At the ML-DFT-r2SCAN level, AuZn2Ca4 [Pmm2, no. 25] shows an Im ε_inter at ħω = 1 eV of 32.3. At the ML-DFT-r2SCAN level, BiFe4Nb6Sb [P-6m2, no. 187] shows an Im ε_inter at ħω = 1 eV of 45.9.